K2UF2I4 (space group C2/m) by ML-r2SCAN+U => m_h 6.4 m₀
cubic KCl(110)/cubic Li2Se(110) heterointerface by ML-r2SCAN+rVV10 with HSE06 band edges => valence band offset ΔE_v (positive if lower in the substrate) -2.83 eV
CoZrAgAu (space group F-43m) by ML-r²SCAN => ΔH_f -0.20 eV atom⁻¹
melt-quenched amorphous SiAlYOxNy (Si:Al:Y = 62:31:7, O:N = 78:22) by ML-r2SCAN with HSE06's shift (remark: a learned potential made the glass; this method failed a lab check) => estimated E_Tauc 5.49 eV